# Machine-learning estimates for possibly hypothetical materials (not calculations)

At the ML-HSE06 level, the H$_{i}$ defect in Ti(SeO$_3$)$_2$ [P2$_1$/c, #14] (remark: further charges may be stable) shows an acceptor ionization energy (0/−1) of 3.54 eV.
At the ML-r2SCAN+rVV10 level, the (102) surface of Rb2TlGaS4 [I-42m] (from the bulk band edges) shows an ionisation energy of 5.24 eV.
According to ML-r²SCAN, Te in the Cu matrix (T = 650 K) has a free energy of grain boundary segregation of -0.94 eV.
According to ML-r²SCAN, ZnS (001) with a LaC$_2$ overlayer has a γ$_{int}$ of -1.19 J m-2.
According to ML-r2SCAN with HSE06 band edges, the Cl$_{O}$ defect in In$_2$SnO$_5$ [Cmcm, #63] (remark: further charges may be stable) has an ε(+1/0) − E$_v$ of 2.86 eV.
According to ML-r2SCAN+D3, amorphous Ge–Te–Se (15 at.% Ge, 13 at.% Te and 72 at.% Se) (remark: a learned potential made the glass) has an energy of formation per atom of -0.03 eV/atom.
At the ML model of the study of adsorption in HSE06+D4 (starting from r2SCAN+rVV10's structures) level, the (001) surface of CaScCuTe3 [Pnma] shows an E$_{ads}$(S) from HSE06+D4 of -0.07 eV.
At the ML-r2SCAN with HSE06 band edges level, β-Ga$_2$O$_3$ (100) with a ZrIr$_2$ overlayer (remark: this method failed a lab check) shows an electron Schottky barrier of 0.28 eV.